Learned estimates of DFT results for real and hypothetical materials (not simulated directly)

| formula | space group | system | method | remark | result |
|---|---|---|---|---|---|
| triclinic Li9Mn10O20 (lithium manganese oxide) | P-1, triclinic | pair of Mn_Li and Li_Mn antisite defects, charge: 0 | ML-r²SCAN+U | - | close anti-site pair energy 0.81 eV |
| rhombohedral SmYO3 (samarium yttrium oxide) | R-3m, rhombohedral | (01-111) surface, from the bulk band edges | ML-hybrid DFT (HSE06) | 4f levels left out | ionization energy 6.35 eV |
| P-62m Pd2Si(11-21) on P-3m1 HfSe2(0001) | - | - | ML-r²SCAN+rVV10 with HSE06 band edges | this method failed a lab check | φBn 0.19 eV |
| Cu(100)/monolayer SnS contact | - | - | ML-r²SCAN+rVV10 | - | unrelaxed separation energy per unit area 1.10 J m⁻² |
| BaLaAuS3 | P-1 | - | ML-r²SCAN+rVV10 | - | estimated E_gap 1.68 eV |
| MnHfN | P21/m | (20-1) surface | ML-RPBE | - | H adsorption energy (RPBE) -0.70 eV |
| cubic InP (indium phosphide) | F-43m, cubic | gadolinium atom occupying a phosphorus lattice site, in the growth that favours it most | ML-r²SCAN with HSE06 band edges | further charges may be stable | defect formation energy E^f for a mid-gap Fermi level 3.46 eV |
| interface between a-Zn0.5Si0.5O1.09N0.27 and GaAs | - | - | ML-r²SCAN with hybrid band edges | a learned potential made the glass; this method failed a lab check | conduction band discontinuity (Zn0.5Si0.5O1.09N0.27 minus GaAs) 1.41 eV |
| monoclinic ScSe2 (scandium selenide) | C2/m, monoclinic | - | ML-hybrid DFT (HSE06) | - | estimated E_gap 0.98 eV |
| monolayer SnO on ZrC(100) | - | - | ML-r²SCAN+rVV10 with HSE06 band edges | this method failed a lab check | φBn 1.81 eV |
| tetragonal CdLa2SnAs4 (cadmium lanthanum tin arsenide) | I-42m, tetragonal | As_i migration, path: the easiest | ML-r²SCAN+rVV10 on a learned potential's paths | - | diffusion barrier 0.58 eV |
| monoclinic In4Ga2Se2S | Cm, monoclinic | - | ML-DFT-PBEsol | - | shear modulus μ 14.8 GPa |
| hexagonal intermetallic CaMg2Zn3 | P6/mmm, hexagonal | (20-21) surface | ML-DFT (r2SCAN) | - | work function 3.47 eV |
| MoSi2(110)/monolayer MoSe2 contact | - | - | ML-r²SCAN+rVV10 | - | unrelaxed separation energy per unit area 0.78 J m⁻² |
| MgxZn1−xO (x = 0.1875)–MgxZn1−xO (x = 0.25) heterointerface, pseudomorphic on Al0.6875Ga0.3125N(0001) | - | - | ML-HSE06+SOC | this method failed a lab check | Ev(Mg0.1875Zn0.8125O) - Ev(Mg0.25Zn0.75O) 0.06 eV |
| HfSiS/monolayer GeS contact | - | - | ML-r²SCAN+rVV10 | - | unrelaxed separation energy per unit area 0.32 J m⁻² |
| rhombohedral YBiCl6 (yttrium bismuth chloride) | R3, rhombohedral | - | ML-DFT (r2SCAN) | - | ε∞ (r2SCAN) 3.27 |
| hexagonal K2HfSi3O9 | P63/m, hexagonal | - | ML-DD-RSH-CAM with spin-orbit coupling | - | estimated E_gap 9.33 eV |
| monoclinic KAsOF4 | P21/c, monoclinic | (100) surface | ML-DFT (r2SCAN) | - | ionization energy 7.46 eV |
| TiRh4 | I4/m | (110) surface | ML-DFT (r2SCAN) | - | work function 4.33 eV |
| amorphous Ti0.43Hf0.34Ba0.23O1.77 | - | - | ML-DFT (r2SCAN) | a learned potential made the glass | low-frequency dielectric constant 18.8 |
| Zr5Ru6Sn | Immm | - | ML-DFT (r2SCAN) | - | estimated E_gap 0.00 eV |
| amorphous La22Ga19Ge59 | - | - | ML-DFT (r2SCAN) | a learned potential made the glass | low-frequency dielectric constant 22.0 |
| orthorhombic CdZn2Be3Te6 (cadmium zinc beryllium telluride) | Pmc21, orthorhombic | (010) surface | ML-DFT (r2SCAN) | - | ionization energy 5.39 eV |